Calculated results with some random noise added

1. monoclinic hafnium(IV) oxide (P21/c), Mg_Hf-Lu_Hf complex: approximate HSE06 hybrid DFT (remark: the host may rearrange around Lu_Hf–Mg_Hf(-1)) binding energy (> 0 is attractive) for (Lu_Hf–Mg_Hf)⁻¹ from Lu_Hf⁻¹ + Mg_Hf⁰ 0.18 eV
2. α-Al2O3 (R-3c), F on O's site next to a vacancy of Al: approximate HSE06 hybrid DFT (remark: v_Al can rearrange into a lower defect) binding energy (> 0 is attractive) for (F_O–V_Al)⁻² from F_O⁺¹ + V_Al⁻³ 1.53 eV
3. wurtzite GaN (P63mc), Fe on Ga's site next to Sc on Ga's site: approximate HSE06 hybrid DFT binding energy (> 0 is attractive) for (Fe_Ga–Sc_Ga)⁺¹ from Fe_Ga⁰ + Sc_Ga⁰ + h⁺ -0.03 eV